Cd/c-BN(001) by ML-r2SCAN with HSE06 band edges (remark: this method failed a lab check) => Schottky barrier height for electrons 3.15 eV
Nb2Se3/AlN(000-1) by ML-r2SCAN with HSE06 band edges (remark: this method failed a lab check) => Schottky barrier height for electrons 3.24 eV
Ba/GaN(10-10) by ML-r2SCAN with HSE06 band edges (remark: this method failed a lab check) => Schottky barrier height for electrons 0.92 eV
ZrZn2/Si(001) by ML-r2SCAN with HSE06 band edges (remark: this method failed a lab check) => Schottky barrier height for electrons 0.24 eV
NiP on 3C-SiC(001) by ML-r2SCAN with HSE06 band edges (remark: this method failed a lab check) => Schottky barrier height for electrons 0.47 eV
ZrNi2Si2/α-Ga2O3(11-20) by ML-r2SCAN with HSE06 band edges (remark: this method failed a lab check) => Schottky barrier height for electrons 0.18 eV
RhSn2/SiGe(001) by ML-r2SCAN with HSE06 band edges (remark: this method failed a lab check) => Schottky barrier height for electrons 0.79 eV
ZrC on 4H-SiC(0001) by ML-r2SCAN with HSE06 band edges (remark: this method failed a lab check) => Schottky barrier height for electrons 1.80 eV
Sc3In on AlGaN2(000-1) by ML-r2SCAN with HSE06 band edges (remark: this method failed a lab check) => Schottky barrier height for electrons 1.03 eV
TiIr/O-terminated diamond(001) by ML-r2SCAN with HSE06 band edges (remark: this method failed a lab check) => Schottky barrier height for electrons 3.23 eV
CaSi/3C-SiC(110) by ML-r2SCAN with HSE06 band edges (remark: this method failed a lab check) => Schottky barrier height for electrons 0.54 eV
VB on Si(110) by ML-r2SCAN with HSE06 band edges (remark: this method failed a lab check) => Schottky barrier height for electrons 0.52 eV
ZrRu2 on c-BN(110) by ML-r2SCAN with HSE06 band edges (remark: this method failed a lab check) => Schottky barrier height for electrons 2.90 eV
NbTe2 on Si(110) by ML-r2SCAN with HSE06 band edges (remark: this method failed a lab check) => Schottky barrier height for electrons 0.39 eV
VNi2/SiGe(001) by ML-r2SCAN with HSE06 band edges (remark: this method failed a lab check) => Schottky barrier height for electrons 0.69 eV
HfW2/GaN(000-1) by ML-r2SCAN with HSE06 band edges (remark: this method failed a lab check) => Schottky barrier height for electrons 0.52 eV
YIn/diamond(001) by ML-r2SCAN with HSE06 band edges (remark: this method failed a lab check) => Schottky barrier height for electrons 4.45 eV
Ru2P/ZnS(001) by ML-r2SCAN with HSE06 band edges (remark: this method failed a lab check) => Schottky barrier height for electrons 1.42 eV
MnAlGe/O-terminated diamond(001) by ML-r2SCAN with HSE06 band edges (remark: this method failed a lab check) => Schottky barrier height for electrons 3.19 eV
PtPb4 on AlN(0001) by ML-r2SCAN with HSE06 band edges (remark: this method failed a lab check) => Schottky barrier height for electrons 2.38 eV
Pt on O-terminated diamond(001) by ML-r2SCAN with HSE06 band edges (remark: this method failed a lab check) => Schottky barrier height for electrons 2.30 eV
ScP/β-Ga2O3(001) by ML-r2SCAN with HSE06 band edges (remark: this method failed a lab check) => Schottky barrier height for electrons 0.15 eV
MoPt2Si3/InP(110) by ML-r2SCAN with HSE06 band edges (remark: this method failed a lab check) => Schottky barrier height for electrons 0.37 eV
NiB/diamond(001) by ML-r2SCAN with HSE06 band edges (remark: this method failed a lab check) => Schottky barrier height for electrons 4.51 eV